Neural-network predictions for real and hypothetical materials.

When amorphous Sb88Zn12 oxide is calculated with ML-r²SCAN+rVV10 (remark: a learned potential made the glass), the density ρ is 5.76 g/cm3.
When Ni$_{71}$La$_{19}$Zr$_{10}$ amorphous alloy is calculated with ML-DFT-r2SCAN (remark: a learned potential made the glass), the density ρ is 7.99 g/cm3.
We ran ML-r²SCAN+rVV10 on amorphous As4Ag37Se59 (remark: a learned potential made the glass) and found that its density ρ is 6.48 g/cm3.
We ran ML-r²SCAN+rVV10 on a-Hf$_{0.74}$Ca$_{0.26}$O$_{0.696}$N$_{0.696}$ (remark: a learned potential made the glass) and found that its density ρ is 8.18 g/cm3.
We ran ML-r²SCAN+rVV10 on amorphous Ba72Al28 oxynitride with 59% N (remark: a learned potential made the glass) and found that its density ρ is 4.95 g/cm3.
We ran ML-r²SCAN+rVV10 on amorphous Si73P14B9Zr4 oxide (remark: a learned potential made the glass) and found that its density ρ is 2.33 g/cm3.
We ran ML-r²SCAN+rVV10 on amorphous Zr50Hf41Fe9 oxide (remark: a learned potential made the glass) and found that its density ρ is 7.17 g/cm3.
When a-As$_{12}$Se$_{20}$S$_{68}$ is calculated with ML-r²SCAN+rVV10 (remark: a learned potential made the glass), the density ρ is 2.75 g/cm3.
When a-(HfO$_2$)$_{0.738}$(BaO)$_{0.236}$(B$_2$O$_3$)$_{0.026}$ is calculated with ML-r²SCAN+rVV10 (remark: a learned potential made the glass), the density ρ is 7.91 g/cm3.
We ran ML-r²SCAN+rVV10 on a-Si$_{14}$Te$_{38}$Se$_{48}$ (remark: a learned potential made the glass) and found that its density ρ is 4.54 g/cm3.
We ran ML-r²SCAN+rVV10 on amorphous Mg20Te64Se16 (remark: a learned potential made the glass) and found that its density ρ is 5.13 g/cm3.
When W$_{69}$Hf$_2$B$_{29}$ amorphous alloy is calculated with ML-DFT-r2SCAN (remark: a learned potential made the glass), the density ρ is 16.48 g/cm3.